Estimated by a model fitted to DFT

Within surrogate r2SCAN+rVV10, Fm-3m Pt(100) on P63/mmc Sr(10-11) is found to have a work of separation (WoS) of 3.27 J/m^2.